BaB2Se4 (Cc, #9) was studied in ML-r²SCAN, where its 33 component of the elastic stiffness tensor in Voigt notation equals 57 GPa.

Within ML-r2SCAN+rVV10, In2Cu2Al2S3Cl8 (P1, #1) is found to have a 33 component of the elastic stiffness tensor in Voigt notation of 38 GPa.

Within ML-r²SCAN, Ni4H4Cl3O4F (P-1) is found to have a 33 component of the elastic stiffness tensor in Voigt notation of 72 GPa.

Within ML-r2SCAN+rVV10, Se14H4O12 (P-3m1, #164) is found to have a 33 component of the elastic stiffness tensor in Voigt notation of 26 GPa.

Mg3Cr3Fe3S6O32 (Fmmm, #69) was studied in ML-r2SCAN+U, where its 33 component of the elastic stiffness tensor in Voigt notation equals 163 GPa.

Ca14Fe6Ni31Pd (P1, #1) was studied in ML-r²SCAN, where its 33 component of the elastic stiffness tensor in Voigt notation equals 166 GPa.

Al2Mo5 (C2/m) was studied in ML-r²SCAN, where its 33 component of the elastic stiffness tensor in Voigt notation equals 362 GPa.

Within ML-r²SCAN, PtSc8 (I4/mmm, #139) is found to have a 33 component of the elastic stiffness tensor in Voigt notation of 85 GPa.

Within ML-r2SCAN+rVV10, C8H7BrSrNO (Cc, #9) is found to have a 33 component of the elastic stiffness tensor in Voigt notation of 26 GPa.

CaMg6Ti3Au8 (I-4m2, #119) was studied in ML-r²SCAN, where its 33 component of the elastic stiffness tensor in Voigt notation equals 125 GPa.

Within ML-r²SCAN, Hf2Co2IrPtMn2 (P3m1, #156) is found to have a 33 component of the elastic stiffness tensor in Voigt notation of 288 GPa.

ErFe9Co3Ge (R3m) was studied in ML-r²SCAN, where its 33 component of the elastic stiffness tensor in Voigt notation equals 265 GPa.

Within ML-r²SCAN, Y2Te3 (P4_2/m, #84) is found to have a 33 component of the elastic stiffness tensor in Voigt notation of 77 GPa.

Sc3Nb2Si3Te13 (P-3m1, #164) was studied in ML-r²SCAN, where its 33 component of the elastic stiffness tensor in Voigt notation equals 31 GPa.

Within ML-r²SCAN, MnCo2 (Immm) is found to have a 33 component of the elastic stiffness tensor in Voigt notation of 307 GPa.

Within ML-r2SCAN+U, BrFeCrF6 (P4/mbm, #127) is found to have a 33 component of the elastic stiffness tensor in Voigt notation of 127 GPa.